# Output of a DFT surrogate

Calculations on Te-Se-P glass (24 at.% Se and 8 at.% P, balance Te) with ML-r²SCAN+rVV10 (remark: a learned potential made the glass) yield a Young's modulus of 18.0 GPa.

With ML-r²SCAN+rVV10, we obtain for silicon scandium potassium oxide glass (Sc/(Si+Sc+K) = 0.23, K/(Si+Sc+K) = 0.18) (remark: a learned potential made the glass) a Young's modulus of 58 GPa.

With ML-r²SCAN, we obtain for non-crystalline Mo-Fe (34 at.% Fe, balance Mo) (remark: a learned potential made the glass; the modulus is about 15% above a fully relaxed glass's) a Young's modulus of 157 GPa.

Calculations on Se-Ta-Te glass (18 at.% Ta and 9 at.% Te, balance Se) with ML-r²SCAN+rVV10 (remark: a learned potential made the glass) yield a Young's modulus of 21.8 GPa.

With ML-r²SCAN+rVV10, we obtain for B-C-Mo-H glass (31 at.% C, 15 at.% Mo and 8 at.% H, balance B, 2.848 g/cm3) (remark: a learned potential made the glass) a Young's modulus of 441 GPa.

With ML-r²SCAN+rVV10, we obtain for amorphous Sb14Ge30Te56 (remark: a learned potential made the glass) a Young's modulus of 24.7 GPa.

With ML-r²SCAN+rVV10, we obtain for amorphous As33Ge11Se56 (remark: a learned potential made the glass) a Young's modulus of 15.6 GPa.

Calculations on Al-N-H glass (27 at.% N and 23 at.% H, balance Al, 2.475 g/cm3) with ML-r²SCAN+rVV10 (remark: a learned potential made the glass) yield a Young's modulus of 193 GPa.